Surrogate-model predictions

Compound & Functional & Remark & Result \\
\hline
L12 Ni3Si(110) deposited on cubic V3Si(110) & estimated r2SCAN+rVV10 & - & work of separation per unit area 5.8 J m-2 \\
CsCl-type TmTl(110) deposited on cubic LaRh2(111) & estimated r2SCAN+rVV10 & - & work of separation per unit area 2.38 J m-2 \\
tetragonal FeF2(101) deposited on orthorhombic Ag2SO4(111) & estimated r2SCAN+rVV10 & - & work of separation per unit area 0.57 J m-2 \\
hexagonal AlB2(0001) deposited on chalcopyrite AgInTe2(110) & estimated r2SCAN+rVV10 & this method failed a lab check: work of separation & work of separation per unit area 0.81 J m-2 \\
orthorhombic Ni2Ge(001) deposited on trigonal La2O3(0001) & estimated r2SCAN+rVV10 & this method failed a lab check: work of separation & work of separation per unit area 1.38 J m-2 \\
P63/mmc Co(10-10) on I41/amd ScPO4(110) & estimated r2SCAN+rVV10 & this method failed a lab check: work of separation & work of separation per unit area 0.69 J m-2 \\
trigonal MgCl2(0001) deposited on 6H SiC(0001)A & estimated r2SCAN+rVV10 & - & work of separation per unit area 0.24 J m-2 \\
scheelite-type SrZnF4(112) deposited on tetragonal SrWO4(112) & estimated r2SCAN+rVV10 & - & work of separation per unit area 1.18 J m-2 \\
P21/c ZrO2(111) on Fd-3m Ge(100) & estimated r2SCAN+rVV10 & - & work of separation per unit area 0.79 J m-2 \\
AlB2-type ThNi2(10-11) deposited on tetragonal ZrAl3(001) & estimated r2SCAN+rVV10 & - & work of separation per unit area 3.34 J m-2 \\
tetragonal SrNb4O6(001) deposited on monoclinic BiSe2(100) & estimated r2SCAN+rVV10 & this method failed a lab check: work of separation & work of separation per unit area 1.41 J m-2 \\
calcite-type MgCO3(10−14)/K(110) interface & estimated r2SCAN+rVV10 & this method failed a lab check: a work of adhesion's change between two substrates & interface separation energy 0.53 J m-2 \\
bcc V(100) deposited on tetragonal Ni3P(110) & estimated r2SCAN+rVV10 & - & work of separation per unit area 4.74 J m-2 \\
tetragonal CuAu(110) deposited on tetragonal BaTe2(112) & estimated r2SCAN+rVV10 & this method failed a lab check: work of separation & work of separation per unit area 1.16 J m-2 \\
B2 TbMg(100) deposited on tetragonal SrWO4(001) & estimated r2SCAN+rVV10 & this method failed a lab check: work of separation & work of separation per unit area 2.49 J m-2 \\
Pm-3m FeNi3(100) on Pnma ZrGe(001) & estimated r2SCAN+rVV10 & - & work of separation per unit area 3.26 J m-2 \\